* In<sub>6</sub>Se<sub>3</sub>S<sub>2</sub> [C2]: ML-DFT-HSE06 estimated band gap 0.66 eV
* crystalline Ti<sub>3</sub>TaC<sub>4</sub>/a-HfO<sub>2</sub>: ML-DFT-r2SCAN (remark: a learned potential made the glass; this method failed a lab check) effective gate work function φ<sub>m</sub>,eff 4.39 eV